# Estimates from a network trained on simulations for real and hypothetical materials

ML-r²SCAN+rVV10 with HSE06 band edges predicts that R-3m RbLuO2(10-14) on Pnma Sb2S3(100) has a VBO (RbLuO2 − Sb2S3) of -0.59 eV. ML-r²SCAN+rVV10 gives two-layer LaS2O5(OH) (remark: this method failed a lab check) a work of separation of 0.356 J/m².